# Surrogate-model predictions

compound, space group, method, Drude plasma energy ħΩ_p [eV]
Sr3BaPt2, "C2/m, no. 12", ML-r2SCAN, 2.06
Mn3RhAs4, "Pm, no. 6", ML-r2SCAN, 2.91
Ca2AlNi2, "P4/mbm, no. 127", ML-r2SCAN, 3.78
Sr8Zn8Ga7Cu, P-6m2, ML-r2SCAN, 3.23
TiNi11Pd2Pt10, "Ibam, no. 72", ML-r2SCAN, 4.04
V4P2N, "Pbam, no. 55", ML-r2SCAN, 2.65
RhPd2AuHf4, "R-3m, no. 166", ML-r2SCAN, 4.53
Ti4Nb4Mo, "I4/mmm, no. 139", ML-r2SCAN, 4.22
Mn9V6Ni5B20, "Pm, no. 6", ML-r2SCAN, 1.95
YMnGe, "P-62m, no. 189", ML-r2SCAN, 1.48
Ni2AsTe2, "P6_3/mmc, no. 194", ML-r2SCAN+rVV10, 3.99
VNi20Al2B6, "F-43m, no. 216", ML-r2SCAN, 2.24
Hf3S2, I4/mmm, ML-r2SCAN+rVV10, 3.80
Ca5In2, "R-3m, no. 166", ML-r2SCAN, 0.85
Au4BiSb3, "Pm-3m, no. 221", ML-r2SCAN, 9.27
Zr3Co7Cu2, "R-3m, no. 166", ML-r2SCAN, 2.44